# Predictions of a model fitted to DFT for real and hypothetical materials (not first-principles results)

film of IrSc on a-SiO2 by ML-r2SCAN (remark: a learned potential made the glass) -> work per unit area to separate the interface without relaxation 2.39 J m-2
CuPd2Zn3 (space group No. 123) by ML-r2SCAN -> G 44.7 GPa
Zr2Si on GaP(001) by ML-r2SCAN -> interfacial energy 0.06 J m-2
Ti2Ni9As (space group P4/mmm), (118) surface by ML-r2SCAN -> work function Φ 4.76 eV
Ge31Hf13S35Se21 glass by ML-r2SCAN (remark: a learned potential made the glass) -> static dielectric constant ε0 15.8
GaAs0.3125P0.6875/In0.25Ga0.75P on Al0.1875Ga0.8125As(001) by ML-HSE06+SOC (remark: this method failed a lab check) -> band offset CBM(In0.25Ga0.75P) − CBM(GaAs0.3125P0.6875) 0.07 eV
Si–Si1−xGex (x = 0.125) heterointerface, strained to Si0.1875Ge0.8125 (001) by ML-HSE06+SOC (remark: this method failed a lab check) -> band offset VBM(Si) − VBM(Si0.875Ge0.125) -0.06 eV
amorphous Sn2Se98 by ML-r2SCAN+rVV10 (remark: a learned potential made the glass) -> ΔE_form 0.07 eV/atom
BaPd2Ge2 (space group P63/mmc), (21-30) surface by ML-r2SCAN -> work function Φ 3.34 eV
Si0.84Ta0.12Al0.04O2.04 glass by ML-r2SCAN (remark: a learned potential made the glass) -> energy of formation per atom -2.93 eV/atom
V2MgO6 (space group No. 162) by ML-r2SCAN -> electronic dielectric permittivity εel (r2SCAN meta-GGA) 7.11
Na2AgAlP2 (space group No. 74) by ML-r2SCAN -> electronic dielectric permittivity εel (r2SCAN meta-GGA) 7.67
ZnC4S5 (space group No. 119), temperature: 300 by ML-r2SCAN -> r2SCAN-BTE orientationally averaged lattice thermal conductivity at 300 K in the isotopically pure limit 4.1 W/m·K
TiBeAg3BSe6 (space group No. 82) by ML-r2SCAN -> static dielectric constant ε0 11.4
In24Se22Si54 glass by an ML model of a learned potential -> mass density 4.24 g cm⁻³
Sr2BiPbO5 (space group No. 146) by ML-r2SCAN -> electronic dielectric permittivity εel (r2SCAN meta-GGA) 5.49